Surrogate-model predictions for materials that may not exist (not first-principles results).

When triclinic Re<sub>6</sub>H<sub>14</sub>Se<sub>2</sub>Te<sub>2</sub> (P-1) is calculated with ML-r2SCAN+rVV10, the bulk modulus is 34 GPa.

When aluminum substituting for tin (Al<sub>Sn</sub>) in chalcopyrite ZnSnSb<sub>2</sub> is calculated with ML-HSE (remark: further charges may be stable), the (0/-) defect level above the top of the valence band is 0.0 eV.

When Ca and Al on each other's sites in Ba2CaAl (Imm2) (charge: 0) is calculated with ML-r²SCAN, the E<sub>f</sub> (close antisite pair) is 0.6 eV.

When tetragonal Ca<sub>2</sub>Y<sub>2</sub>Si<sub>2</sub>O (I4/mmm) is calculated with ML-r²SCAN, the plasma frequency is 1.1 eV.

We ran ML-r²SCAN on monoclinic NaPrMgMoO<sub>6</sub> (C2/m) and found that its average electron effective mass is 2.4 mₑ.

When amorphous Pb<sub>0.86</sub>Ti<sub>0.09</sub>Sn<sub>0.05</sub>O<sub>1.14</sub> is calculated with ML-r2SCAN+rVV10 (remark: a learned potential made the glass), the density ρ is 7.8 g/cc.

We ran ML-r2SCANh on AlGaCu2SnS6 (Cm) (remark: without LO-TO splitting) and found that its maximum zone-center phonon frequency (no LO-TO splitting) is 446 cm^-1.

When amorphous La59Y31Si10 oxide is calculated with ML-HSE (remark: a learned potential made the glass), the estimated band gap including tail states is 4.9 eV.

We ran ML-r2SCAN+rVV10 with HSE06 band edges on P-3m1 SrZn<sub>2</sub>P<sub>2</sub>(10-11) covered by P6<sub>3</sub>/mmc Sm(0001) (remark: this method failed a lab check; 4f levels left out) and found that its Schottky barrier Φ<sub>n</sub> is 0.4 eV.

When Pmmn Cu3Sn(100) on R3m MoS2(0001) is calculated with ML-r2SCAN+rVV10 with HSE06 band edges (remark: this method failed a lab check), the Schottky barrier Φ<sub>n</sub> is 0.5 eV.

We ran ML-r²SCAN on monoclinic Gd<sub>7</sub>In<sub>2</sub>Co<sub>14</sub>B<sub>15</sub> (C2/m) and found that its estimated bandgap is 0.0 eV.

We ran ML-r²SCAN on a cubic MgIn<sub>6</sub>GeAs<sub>8</sub>(311) slab (F-43m) and found that its specific surface energy is 0.7 J/m^2.